Machine-learning estimates, not calculations

ML-estimated r2SCAN+rVV10 gives MgSe(100)/CaMg2As2(0001) a W_sep of 0.7 J/m2.
ML-estimated r2SCAN+rVV10 predicts that I4/mcm Hf2Si(101) on Pmmn TaNi3(001) has a W_sep of 4.4 J/m2.
ML-estimated r2SCAN+rVV10 gives ZrMo2(100)/SrCuAs(10-10) (remark: this method failed a lab check: work of separation) a W_sep of 2.4 J/m2.
ML-estimated r2SCAN+rVV10 gives Pnma Ru4Si3(001) on R-3c CaCO3(10-11) (remark: this method failed a lab check: work of separation) a W_sep of 0.8 J/m2.
ML-estimated r2SCAN+rVV10 predicts that NbTe4(110)/GaF3(10-14) (remark: this method failed a lab check: work of separation) has a W_sep of 0.5 J/m2.
ML-estimated r2SCAN+rVV10 gives Fe(110)/BaCu2S2(100) (remark: this method failed a lab check: work of separation) a W_sep of 2.4 J/m2.
ML-estimated r2SCAN+rVV10 predicts that Re(0001)/Au(111) has a W_sep of 3.3 J/m2.
ML-estimated r2SCAN+rVV10 predicts that V6Si5(011)/BaSe3(100) (remark: this method failed a lab check: work of separation) has a W_sep of 2 J/m2.
ML-estimated r2SCAN+rVV10 predicts that SrMg(110)/SrMg2Sb2(0001) (remark: this method failed a lab check: work of separation) has a W_sep of 0.9 J/m2.
ML-estimated r2SCAN+rVV10 gives a film of Ca(111) on RuSi(110) (caesium chloride type) (remark: this method has passed no lab check, and failed one on pairs that react) a W_sep of 2.2 J/m2.
ML-estimated r2SCAN+rVV10 gives Ni(111)/Al(100) a W_sep of 4.1 J/m2.
ML-estimated r2SCAN+rVV10 predicts that NbSe2(0001)/RbLuSe2(10-14) (remark: this method failed a lab check: work of separation) has a W_sep of 0.4 J/m2.
ML-estimated r2SCAN+rVV10 gives Rh(110)/CaZn2P2(10-11) (remark: this method failed a lab check: work of separation) a W_sep of 2.8 J/m2.
ML-estimated r2SCAN+rVV10 predicts that WN(0001)/Bi2Ir2O7(100) has a W_sep of 2.7 J/m2.
ML-estimated r2SCAN+rVV10 gives Ti3Ge(101)/SrCu2O2(100) (remark: this method failed a lab check: work of separation) a W_sep of 2.6 J/m2.
ML-estimated r2SCAN+rVV10 predicts that NbP(101)/CoGe2(110) has a W_sep of 3.1 J/m2.
ML-estimated r2SCAN+rVV10 gives P63/mmc Mg(10-10) on Cmcm CrB(111) a W_sep of 2.5 J/m2.
ML-estimated r2SCAN+rVV10 predicts that Ti3AlN(110)/Ba3MgNb2O9(10-12) (remark: this method failed a lab check: work of separation) has a W_sep of 2.5 J/m2.
ML-estimated r2SCAN+rVV10 gives P63mc MoN(11-20) on P63/mmc Hf(0001) a W_sep of 4.9 J/m2.
ML-estimated r2SCAN+rVV10 predicts that CuAlTe2(110)/K2Te(110) has a W_sep of 0.5 J/m2.
ML-estimated r2SCAN+rVV10 predicts that cubic ZnS(111)B/Cs2SnCl6(111) has a W_sep of 0.5 J/m2.
ML-estimated r2SCAN+rVV10 predicts that ScAl3(111)/LaB6(111) has a W_sep of 2.8 J/m2.
ML-estimated r2SCAN+rVV10 gives NdGa2(10-11)/ZnCN2(100) (remark: this method failed a lab check: work of separation) a W_sep of 1.1 J/m2.
ML-estimated r2SCAN+rVV10 gives ZrTe2(0001)/NaBr(100) (remark: this method failed a lab check: work of separation) a W_sep of 0.2 J/m2.
ML-estimated r2SCAN+rVV10 predicts that P-3m1 HfTe2(0001) on Fm-3m ScS(100) has a W_sep of 0.6 J/m2.
ML-estimated r2SCAN+rVV10 predicts that TaO2(100)/Ni2In3(0001) has a W_sep of 0.7 J/m2.
ML-estimated r2SCAN+rVV10 gives HfSi2(001)/LaCd(100) a W_sep of 2.4 J/m2.
ML-estimated r2SCAN+rVV10 predicts that LaRh(010)/Nd2O3(0001) (remark: this method failed a lab check: work of separation) has a W_sep of 0.9 J/m2.
ML-estimated r2SCAN+rVV10 predicts that Ga(001)/SrAg5(0001) has a W_sep of 1.7 J/m2.
ML-estimated r2SCAN+rVV10 gives Os(0001)/Cu(110) a W_sep of 3.8 J/m2.
ML-estimated r2SCAN+rVV10 predicts that Ga(100)/ZnTe(111)B (remark: this method failed a lab check: work of separation) has a W_sep of 0.7 J/m2.
ML-estimated r2SCAN+rVV10 gives Ta2N(11-2-1)/Hf(10-11) a W_sep of 5.2 J/m2.